Estimates, from a fitted model

compound | ML-estimated band gap E_g [electronvolts]
TaCa3Te4, 0.95
LiInAs2Se6, 1.67
Fe3O19Ta7, 2.37
LuGdFe2O6, 1.90
monoclinic SmKGeS4 (space group P2_1/c, #14), 3.07
Cd2AlNO2, 2.40
Hg3O0.1Te1.9Cl2, 2.54
CsAl0.98Fe0.02Se2O6, 4.52
La3Cs9B2S12, 3.16
tetragonal Pd0.15Pt0.85S (space group P4_2/mmc, #131), 0.95
CsDyZn0.9Cd0.1S3, 3.19
YIO, 4.64
Cd3Sn2Na2S8, 2.50
Cs3Bi0.61Sb1.39Br9, 2.41
TiRb2I6, 0.95
Ba2FeNa2Se2O2, 1.75
Cs2TeBr4F2, 2.53
FeCd4SbSe7, 1.24
NaNdO4Ti, 3.93
Ho0.97Lu0.03Ni0.92Sb, 0.14
GdH2ClO5, 6.37
TbNaGe2S6, 2.65
triclinic In2HgTeO3 (space group P1, #1), 1.48
Ba0.4Y2Cu1.6O5, 1.83
CdBa3Te6P6C6Cl2, 2.03
Re2ZnBa4O12, 2.62
Cs0.78In0.8Sn0.22Se2, 2.11
As3P3Ir, 0.61
LuSeBr, 3.17
NiAl5Nb3O16, 3.62
KSbTe2, 0.50
AuLaSeO, 1.96